Estimated by a model fitted to DFT

formula  symmetry  case  method  result
beta-Si3N4  -  C on the N site next to a Zr_Si substitution  ML-estimated HSE06  complex binding energy for total charge -1 -0.25 eV
BN  F-43m  Sn_B substitution next to an extra, interstitial Mn atom  estimated HSE06  neutral binding energy 1.87 eV
β-Ga2O3  C2/m  complex of the Si_Ga substitutional defect and one Fe atom in place of a host Ga atom at nearest-neighbour separation  ML-predicted HSE06  defect-pair binding energy for Fe_Ga(-1) + Si_Ga(+1) → Fe_Ga–Si_Ga(0) 0.47 eV
wurtzite GaN  P63mc  La at a Ga site beside substitutional As on the Ga sublattice  ML-estimated HSE06  binding energy associated with As_Ga(+2) + La_Ga(0) → As_Ga–La_Ga(+2) 0.32 eV
bixbyite In2O3  Ia-3  Lu on the In sublattice with F at an interstitial site as its nearest neighbour  ML-predicted HSE06  reaction energy gain for Lu_In(0) + F_i(0) → Lu_In–F_i(0) 0.45 eV
bulk 2H-WSe2  -  Ca on W's site next to P on Se's site  ML-HSE06  binding energy of the -1 complex 0.56 eV
silicon  -  substitutional F on the Si sublattice next to Te replacing a Si atom  ML-HSE06  neutral complex dissociation energy 2.67 eV
zinc-blende SiGe  -  P on the Si site beside Be on the Si site, an ordered alloy  ML-HSE06  binding energy (positive if they attract) (Fermi level at the valence band's top) 0.58 eV
orthorhombic Si2N2O  -  complex of a Fe_Si substitution and O at a N site  estimated HSE06  E_B (neutral) 5.24 eV
α-quartz SiO2  -  Sc substituting for Si in the first coordination shell of a single S atom replacing O  ML-estimated HSE06  binding energy (positive if they attract) (S_O(0) + Sc_Si(-1) → S_O–Sc_Si(-1)) 0.35 eV
tetragonal SrTiO3  -  P at a site normally held by Sr paired with substitutional I on the O site at nearest-neighbour distance  ML-predicted HSE06  E_B (neutral) 1.09 eV
beta-SiC  -  C on the Si site paired with a F atom at an interstitial site  estimated HSE06  neutral binding energy 1.1 eV
monoclinic ZrO2  P21/c  nearest-neighbor pair of S substituting for O and a Ca_Zr substitution  ML-HSE06  binding energy for all-neutral constituents 2.84 eV
bulk 2H-WS2  -  substitutional Cu on the W sublattice next to interstitial Be  ML-HSE06  binding energy (positive if they attract) (Cu_W(-1) + Be_i(+2) → Cu_W–Be_i(+1)) 1.55 eV
rutile SnO2  P42/mnm  interstitial Ni beside a Ca atom occupying a Sn site  ML-estimated HSE06  binding energy for all-neutral constituents 5.05 eV
Hf0.5Zr0.5O2 in hafnia's polar orthorhombic form, with Hf and Zr in alternate (001) planes  -  complex of P on the Hf site and Si at a Hf site  ML-predicted HSE06  neutral binding energy 0.7 eV
diamond-cubic Ge  -  Te replacing a Ge atom beside P substituting for Ge  ML-estimated HSE06  charge-neutral pair binding energy 0.33 eV
hexagonal La2O3  -  one Ga atom in place of a host O atom immediately neighbouring the V_La defect  estimated HSE06  binding energy (positive if they attract) (between neutral defects) 8.18 eV
C  Fd-3m  sulfur atom occupying a carbon site next to interstitial fluorine  estimated HSE06  reaction energy gain for S_C(+2) + F_i(-1) → S_C–F_i(+1) 2.75 eV
wurtzite ZnO  -  complex of arsenic in place of one oxygen atom and sulfur on the oxygen site  ML-predicted HSE06  reaction energy gain for As_O(-1) + S_O(0) → As_O–S_O(-1) 0.05 eV
α-Al2O3  -  complex of substitutional nickel on the aluminum sublattice and a Cu_i interstitial  estimated HSE06  binding energy of the pair in charge state -2 2.33 eV
monoclinic HfO2  P21/c  W substituting for Hf and an extra Cu atom between lattice sites on neighbouring sites  ML-estimated HSE06  binding energy at E_F = the host's own trapped hole's level -1.19 eV
HfSiO4  I41/amd  Ga on the Hf sublattice and C occupying one O site on neighbouring sites  ML-predicted HSE06  binding energy with the Fermi level at the valence band's top 2.47 eV
InGaZnO4  P2/m  lithium atom occupying a zinc site paired with strontium in place of one zinc atom, an ordered alloy  ML-HSE06  pair binding energy at total charge +1 0.61 eV